At the ML-r2SCAN meta-GGA level, Zr5NbCoPd3Au2 (Cccm) shows a predicted band gap of 0.0 eV.
At the ML-r2SCAN with HSE06 band edges level, B incorporated on the Si sublattice (BSi) in ordered Ge0.75Si0.25O2 (P3221) (at the defect's most favorable μ limit) (remark: further charges may be stable) shows a formation energy with Fermi level in mid gap of 1.3 eV.
According to ML-r2SCAN+rVV10 with HSE06 band edges, the R-3 Ba2BiSbO6(01-12)/Fddd RuAl2(001) interface has a valence offset (film less substrate) of -1.9 eV.
According to ML-r2SCAN meta-GGA, ZnMgAl4Se8 (Pmmm) (T/K = 300) has an isotopically pure lattice thermal conductivity of 5 W/(m K).
At the ML-r2SCAN with hybrid band edges level, 4H-SiC covered by a-Al0.9Ti0.1O1.55 (remark: a learned potential made the glass; this method failed a lab check) shows an electron barrier of 0.7 eV.
At the ML-r2SCAN+rVV10 level, non-crystalline (TiO2)0.56(MgO)0.23(ZrO2)0.15(GeO2)0.06 (remark: a learned potential made the glass) shows a formation energy of -3.2 eV/atom.
According to ML-HSE06+SOC, the junction between InxGa1−xP (x = 0.75) and In0.3125Al0.5Ga0.1875As0.625P0.375 on GaAs(110) (remark: this method failed a lab check) has an electron barrier from the first layer into the second of 0.2 eV.
According to ML-r2SCAN+rVV10 with HSE06 band edges, P42/ncm AuI(001) on R-3m BaSiF6(10-10) has a valence offset (film less substrate) of 5.2 eV.
At the ML-r2SCAN+rVV10 with HSE06 band edges level, Fm-3m gold(100) on a R-3 zinc metagermanate (0001) substrate (remark: this method failed a lab check) shows an electron barrier of 1.8 eV.
At the ML model of a dielectric-dependent hybrid+SOC level, KTa0.5Sb0.5O3/CaZrO3 on KTaO3(001) (remark: this method failed a lab check) shows a hole barrier from the first layer into the second of -0.1 eV.
At the ML model of the study of a defect (r2SCAN, against HSE06's band edges) level, H at an interstitial site (H_i) in ordered AlAs0.5P0.5 (P-4m2) (remark: further charges may be stable) shows a defect's formation energy in mid-gap, under the growth that favours it of 1.9 eV.
At the ML-r2SCAN meta-GGA level, the neutral Zr vacancy (VZr) in Hf6Ir2Zr (P-3m1) (Zr-rich regime) shows a formation energy of 2.0 eV.
According to ML-r2SCAN meta-GGA, a molybdenum mononitride contact to indium arsenide (100) has an interface energy of -2.2 J/m².
At the ML-r2SCAN+U level, K2Cu2(SeO3)3 (C2/m) shows a formation energy of -1.2 eV per atom.
According to ML-HSE06+SOC, the junction between MgxZn1−xO (x = 0.25) and Mg0.1875Cd0.1875Zn0.625O on ZnO(10−10) (remark: this method failed a lab check) has a hole barrier from the first layer into the second of -0.1 eV.
According to ML-r2SCAN+rVV10 with HSE06 band edges, Fm-3m YP(100) on P4/nmm WO3(001) (remark: this method failed a lab check) has an electron barrier of -0.6 eV.
At the ML-r2SCAN meta-GGA level, Ca2Nb2O7 (C2/m) shows an electron effective mass of 4 electron masses.
At the ML-r2SCAN+rVV10 level, NiMgSe4 (Cmmm) shows a plasma frequency of 1.9 eV.
At the ML-HSE06 hybrid DFT level, Gd2NCl3 (Ibam) shows a predicted band gap of 4.7 eV.
At the ML-r2SCAN+U+rVV10 level, SrAsO2F6 (C2) shows a formation energy of -2.5 eV per atom.
At the ML-r2SCAN+rVV10 level, Na3VO4 (I-43m) shows a bulk modulus of 69 GPa.
According to ML-r2SCAN+rVV10, RbLuZnSe3 (C2/m) has an electron effective mass of 0.5 electron masses.
According to ML-r2SCAN meta-GGA, NZP-type NaZr2(AsO4)3 has an electron effective mass of 3 electron masses.
According to ML-r2SCAN+rVV10, the (110) surface of BaCuVF7 (P21/c) has a surface energy of 0.6 J/m².
At the ML-r2SCAN+rVV10 with HSE06 band edges level, P63/mmc vanadium aluminum carbide (0001) on a Pnma TlAgTe(001) substrate (remark: this method failed a lab check) shows an electron barrier of 0.4 eV.
At the ML-r2SCAN+rVV10 with HSE06 band edges level, F-43m ZnSe(110) on Pnma LaGaO3(001) shows a valence offset (film less substrate) of 2.5 eV.
At the ML-r2SCAN+rVV10 level, non-crystalline In2O3–ZnO–SnO2 (43.9 mol% In2O3, 37.4 mol% ZnO, 18.7 mol% SnO2) (remark: a learned potential made the glass) shows a Young's modulus of 108 GPa.
According to ML-HSE06 hybrid DFT, MnAuF5 (P-1) has a predicted band gap of 1.7 eV.
At the ML-r2SCAN meta-GGA level, KZn2S3 (Cmcm) shows a bulk modulus of 29 GPa.
At the ML-r2SCAN meta-GGA level, a neutral Zn vacancy in Ba2La8Zn2Bi11 (R-3) (Zn-rich) shows a formation energy of 1.1 eV.
At the ML-r2SCAN with HSE06 band edges level, a RhPb2 contact to beryllium telluride (110) (remark: this method failed a lab check) shows an electron barrier of 1.8 eV.
According to ML-r2SCAN+rVV10 with HSE06 band edges, Im-3m molybdenum(100) on an I41/a barium molybdate (001) substrate (remark: this method failed a lab check) has an electron barrier of 0.8 eV.